Estimates, from a fitted model

As$_{12}$Er$_5$Fe$_3$Ni$_{16}$ (No. 189) has an ML-estimated lattice constant a that is 8.68 Å.